These calculated values have been blurred a little, so none is exact.

For the In0.25Ga0.75As/GaAs(001) heterostructure with an interfacial As atom replaced by Se (1.56 x 10^14 cm^-2), the approximate DFT-r2SCAN ΔE_seg (GaAs bulk → interface) is -0.08 eV.
Within the approximate DFT-HSE06 approximation, the migration barrier in the (1 0 -1) plane for Al migration by the vacancy mechanism in TiO2 (I41/amd, anatase, on Ti's site, paired with a vacancy of Ti, charge -5) (remark: The guest and the vacancy have formal charges of one sign, so they may repel, and be kept together only by the definition) takes the value about 1.67 eV.
The predicted energy barrier for three-dimensional migration for diffusion of the Ge_Ga-v_Ga complex in zinc blende GaAs (F-43m, 2- charge state), using approximate DFT-HSE06, is about 2.4 eV.
Applied to a complex of aluminum-site hafnium and oxygen-site carbon in α-Al2O3 (R-3c) (remark: C_O–Hf_Al(+4) may not be converged; the host may rearrange around C_O–Hf_Al(+4)), approximate PBE0 gives the (4+/3+) transition level above the valence band as about 2.1 eV.
Approximate DFT-HSE06 | C on O's site next to C on O's site in bixbyite In2O3 (Ia-3) (remark: C_O–C_O(+6) may not be converged; a level of C_O–C_O may be missing) | metastable (6+/5+) transition level below the conduction band | 1.70 eV
According to approximate DFT-HSE06, the energy barrier for three-dimensional migration for fluorine diffusing interstitially in bixbyite Sc2O3 (Ia-3, 1- charge state) equals 2.5 eV.
System: a complex of an interstitial lithium atom and hafnium-site strontium in m-HfO2 (remark: the host may rearrange around Sr_Hf–Li_i(+1); the host may rearrange around Sr_Hf(0)); functional: approximate DFT-r2SCAN; Eb for (Sr_Hf–Li_i)^{1+} formed from Sr_Hf^{0} + Li_i^{1+} (positive if bound): about 1.0 eV.
This section concerns C migration by the interstitial mechanism in Si2N2O (Cmc21, orthorhombic, charge 0) (remark: At the highest saddle the closed shell isn't the lowest electronic state), whose energy barrier for three-dimensional migration in approximate DFT-r2SCAN is 4.0 eV.
For the Mo5Si3(110)/TiO2(100) (P42/mnm) interface (remark: this method failed a lab check: a barrier's change between two metals on one substrate), approximate r2SCAN+rVV10 with HSE06 band edges gives the hole injection barrier as 2.85 eV.
